* HfSiO4/Mo3Re interface: ML-DFT-r2SCAN (remark: a learned potential made the glass) work of separation W_sep without relaxation 1.80 J m⁻²
* RhTa on amorphous HfO2: ML-DFT-r2SCAN (remark: a learned potential made the glass) work of separation W_sep without relaxation 2.95 J m⁻²
* AlCr on amorphous HfSiO4 with 7 O/nm² between them: ML-DFT-r2SCAN (remark: a learned potential made the glass) work of separation W_sep without relaxation 1.72 J m⁻²
* largely disordered RhTi on amorphous SiO2: ML-DFT-r2SCAN (remark: a learned potential made the glass) work of separation W_sep without relaxation 2.86 J m⁻²
* crystalline Nb3VN4 on amorphous HfO2: ML-DFT-r2SCAN (remark: a learned potential made the glass) work of separation W_sep without relaxation 2.02 J m⁻²
* Zr3Hf on amorphous Al2O3 with 4.5 O/nm² between them: ML-DFT-r2SCAN (remark: a learned potential made the glass) work of separation W_sep without relaxation 2.88 J m⁻²
* ZrO2/CaIr interface, with 7 O/nm² at the interface: ML-DFT-r2SCAN (remark: a learned potential made the glass) work of separation W_sep without relaxation 3.16 J m⁻²
* Al2O3/Sn3Ru interface: ML-DFT-r2SCAN (remark: a learned potential made the glass) work of separation W_sep without relaxation 0.33 J m⁻²
* Al2O3/Cd interface: ML-DFT-r2SCAN (remark: a learned potential made the glass) work of separation W_sep without relaxation 0.45 J m⁻²
* Al2O3/Ta3Mg interface, with 7 O/nm² at the interface: ML-DFT-r2SCAN (remark: a learned potential made the glass) work of separation W_sep without relaxation 2.33 J m⁻²
* WZr on amorphous HfSiO4: ML-DFT-r2SCAN (remark: a learned potential made the glass) work of separation W_sep without relaxation 2.44 J m⁻²
* ZrO2/crystalline Pb3ZrC4 interface: ML-DFT-r2SCAN (remark: a learned potential made the glass) work of separation W_sep without relaxation 1.07 J m⁻²
* HfSiO4/Ni3In interface: ML-DFT-r2SCAN (remark: a learned potential made the glass) work of separation W_sep without relaxation 0.50 J m⁻²
* Al2O3/crystalline Ni3W interface, with 4.5 O/nm² at the interface: ML-DFT-r2SCAN (remark: a learned potential made the glass) work of separation W_sep without relaxation 2.23 J m⁻²
* MgW on amorphous HfSiO4: ML-DFT-r2SCAN (remark: a learned potential made the glass) work of separation W_sep without relaxation 1.45 J m⁻²
* Mo3Ti on amorphous HfO2: ML-DFT-r2SCAN (remark: a learned potential made the glass) work of separation W_sep without relaxation 3.06 J m⁻²
* Al2O3/AuLa interface, with 7 O/nm² at the interface: ML-DFT-r2SCAN (remark: a learned potential made the glass) work of separation W_sep without relaxation 3.00 J m⁻²
* SiO2/Hf3Nb interface: ML-DFT-r2SCAN (remark: a learned potential made the glass) work of separation W_sep without relaxation 3.33 J m⁻²
* crystalline Pt3HfN4 on amorphous HfO2 with 4.5 O/nm² between them: ML-DFT-r2SCAN (remark: a learned potential made the glass) work of separation W_sep without relaxation 3.73 J m⁻²
* ZrO2/Co3Ba interface, with 7 O/nm² at the interface: ML-DFT-r2SCAN (remark: a learned potential made the glass) work of separation W_sep without relaxation 2.49 J m⁻²
* HfO2/crystalline NbZrC2 interface, with 7 O/nm² at the interface: ML-DFT-r2SCAN (remark: a learned potential made the glass) work of separation W_sep without relaxation 2.59 J m⁻²
* ZrO2/FeSc interface: ML-DFT-r2SCAN (remark: a learned potential made the glass) work of separation W_sep without relaxation 4.02 J m⁻²
* largely disordered Al3Ir on amorphous ZrO2: ML-DFT-r2SCAN (remark: a learned potential made the glass) work of separation W_sep without relaxation 2.75 J m⁻²
* Al2O3/Ta3Cr interface, with 7 O/nm² at the interface: ML-DFT-r2SCAN (remark: a learned potential made the glass) work of separation W_sep without relaxation 2.02 J m⁻²
* Al2O3/Hf3W interface, with 4.5 O/nm² at the interface: ML-DFT-r2SCAN (remark: a learned potential made the glass) work of separation W_sep without relaxation 3.00 J m⁻²
* HfSiO4/RuY interface: ML-DFT-r2SCAN (remark: a learned potential made the glass) work of separation W_sep without relaxation 2.21 J m⁻²
* crystalline TiVN2 on amorphous ZrO2: ML-DFT-r2SCAN (remark: a learned potential made the glass) work of separation W_sep without relaxation 1.84 J m⁻²
* Al2O3/Zr3Ni interface: ML-DFT-r2SCAN (remark: a learned potential made the glass) work of separation W_sep without relaxation 3.48 J m⁻²
* Al2O3/Lu interface: ML-DFT-r2SCAN (remark: a learned potential made the glass) work of separation W_sep without relaxation 4.58 J m⁻²
* V3Sn on amorphous HfO2: ML-DFT-r2SCAN (remark: a learned potential made the glass) work of separation W_sep without relaxation 1.32 J m⁻²
* HfO2/crystalline Ti3MoN4 interface: ML-DFT-r2SCAN (remark: a learned potential made the glass) work of separation W_sep without relaxation 1.86 J m⁻²
* ZrO2/crystalline MoScN2 interface: ML-DFT-r2SCAN (remark: a learned potential made the glass) work of separation W_sep without relaxation 2.20 J m⁻²